Compound	Symmetry	System	Method	Remark	Result
IrZrY(210)	Pnma, no. 62	-	ML-DFT-r2SCAN	-	surface energy 1.44 J m⁻²
melt-quenched amorphous CaHfO$_{x}$ (Ca:Hf = 50:50)	-	-	ML-DFT-r2SCAN	a learned potential made the glass	static relative permittivity ε$_{r}$ 15.8
interface of BiScO$_{3}$ with PbTi$_{0.5}$Hf$_{0.5}$O$_{3}$, strained to LaInO$_{3}$ (001)	-	-	an ML model of a dielectric-dependent hybrid+SOC	this method failed a lab check	conduction band offset E$_{c}$(PbHf$_{0.5}$Ti$_{0.5}$O$_{3}$) − E$_{c}$(BiScO$_{3}$) -0.01 eV
Li4GeO4	Cmcm	Cl on O's site	ML-r2SCAN with HSE06 band edges	further charges may be stable	transition level ε(+/0) measured from the VBM 4.57 eV
MoPdO$_{4}$	P$\bar{1}$, no. 2	-	ML-DFT-r2SCAN	without LO-TO splitting	top zone-centre optical mode 883 cm⁻¹
SeAu$_{6}$Zn$_{5}$	Immm, no. 71	-	ML-DFT-r2SCAN	-	plasma frequency ω$_{p}$ 5.74 eV
MgScLa4	F-43m	-	ML-DFT-r2SCAN	-	plasma frequency ω$_{p}$ 2.24 eV
AgYFr$_{2}$F$_{6}$	Fm$\bar{3}$m, no. 225	-	ML-r2SCAN+rVV10	-	ΔE$_{f}$ -3.25 eV/atom
Cs2Ca2UTe3S3	P1	(1-10) surface	ML-r2SCAN+rVV10	-	surface energy 0.37 J m⁻²
a-Ba–La–Sb (61 at.% Ba, 26 at.% La and 13 at.% Sb)	-	-	ML-r2SCAN with HSE06's shift	a learned potential made the glass; this method failed a lab check	predicted Tauc gap energy E$_{T}$ 2.05 eV
Pt3Cu on amorphous HfSiO4	-	-	ML-DFT-r2SCAN	a learned potential made the glass; this method failed a lab check	metal gate effective work function 5.24 eV
Be3Al6Sb6PdPt2	P-62m	-	ML-DFT-r2SCAN	-	bulk modulus 88 GPa
Zr$_{3}$Cd$_{2}$HgTe$_{6}$Cl$_{6}$	P$\bar{3}$1m, no. 162	-	ML-r2SCAN+rVV10	-	shear modulus of elasticity 10.8 GPa
TiPt$_{8}$ in contact with Si(100), with Ir segregated at the interface	-	-	ML-DFT-r2SCAN	-	areal energy density of the interface -1.40 J m⁻²
CBi	P2, no. 3	-	ML-r2SCAN+rVV10	-	bulk modulus 42.3 GPa
Bi$_{3}$Sb$_{3}$S$_{8}$O$_{4}$	Pnnn, no. 48	-	ML-r2SCAN+rVV10	-	predicted energy band gap 1.50 eV
largely disordered Os on amorphous ZrO2 with 2 O/nm² between them	-	-	ML-DFT-r2SCAN	a learned potential made the glass	unrelaxed interfacial separation energy per unit area 2.03 J m⁻²
Nb$_{3}$OBr$_{7}$	P3m1, no. 156	O vacancy	ML-DFT-HSE06	further charges may be stable	transition level ε(+/0) measured from the VBM 0.62 eV
amorphous Ti46Pb43Te11 oxide	-	-	ML-r2SCAN+rVV10	a learned potential made the glass	E 50.1 GPa
Rh$_{9}$Sr$_{2}$B$_{6}$	P6/mmm, no. 191	-	ML-DFT-r2SCAN	-	shear modulus of elasticity 103 GPa
ZrNiAl	P-62m	-	ML-DFT-r2SCAN	without LO-TO splitting	top zone-centre optical mode 339 cm⁻¹
TaRh3	Pm-3m	(211) surface	ML-DFT-r2SCAN	-	work function Φ 4.45 eV
ZnInSbTe	Pca21	In migration by the vacancy mechanism, charge: 2, path: the easiest	ML-HSE06 on a learned potential's paths	-	diffusion energy barrier 1.31 eV
KLi2BO3	Pnma	(010) surface, from the bulk band edges	ML-DFT-HSE06	-	ionization energy 5.90 eV
Pa2PuO6	P-3m1	-	ML-DFT-r2SCAN	-	ΔE$_{f}$ -3.86 eV/atom
trigonal TiSe$_{2}$(0001)/cubic Y$_{2}$Ti$_{2}$O$_{7}$(100) interface	-	-	ML-r2SCAN+rVV10 with HSE06 band edges	this method failed a lab check	n-type Schottky barrier height 2.54 eV
Co$_{2}$PbF$_{6}$	Fm$\bar{3}$m, no. 225	-	ML-DFT-HSE06	-	predicted energy band gap 4.94 eV
hexagonal neodymium oxide	-	-	ML-DFT-r2SCAN	-	α$_{V}$/3 at 300 K 10.2 ppm/K
palmierite-type Ba$_{3}$V$_{2}$O$_{8}$(01$\bar{1}$2) grown on zircon-type HfSiO$_{4}$(100)	-	-	ML-r2SCAN+rVV10	this method failed a lab check	ideal work of separation 1.31 J m⁻²
CuAuI$_{2}$	I$\bar{4}$2d, no. 122	-	ML-DFT-HSE06	-	predicted energy band gap 1.68 eV
schafarzikite-type MgSb$_{2}$O$_{4}$	-	Al on the Mg site	ML-r2SCAN with HSE06 band edges	further charges may be stable	transition level ε(+/0) measured from the VBM 3.27 eV
SnInSr$_{2}$N	P2$_{1}$/m, no. 11	neutral N vacancy, N-rich	ML-DFT-r2SCAN	-	formation energy E$_{f}$ 1.43 eV